According to ML-r2SCAN+U, Mn13O43P6Ra3V5 [P2_1] (remark: without LO-TO splitting) has a highest phonon wavenumber at q = 0 (without LO–TO splitting) of 1113 cm-1.
According to ML-r2SCAN, melt-quenched amorphous Si0.92Sr0.05Y0.03OxNy (N/(N+O) = 0.39) (remark: a learned potential made the glass) has an E_form of -2.1 eV atom⁻¹.
According to ML-r2SCAN, the (012) face of AsCeP4 [P2_1/m] has an E_vac − E_VBM of 4.5 eV.
According to ML-r2SCAN, melt-quenched amorphous B53Fe41Si6 (remark: a learned potential made the glass) has an E_form of 0.0 eV atom⁻¹.
According to ML-r2SCAN, C2Nb3Zr [P-3m1] has a plasma frequency of 2.9 eV.
According to ML-r2SCAN, the (001) face of AlAs2Sn [P4/mmm] has a surface formation energy of 0.3 J m-2.
According to ML-r2SCAN, Al2GeNi3 [Cmmm] has a plasma frequency of 5.9 eV.
At the ML-r2SCAN+rVV10 level, InSb(110) deposited on Ni(110) (remark: this method failed a lab check) shows a work of separation per unit area of 2.5 J m-2.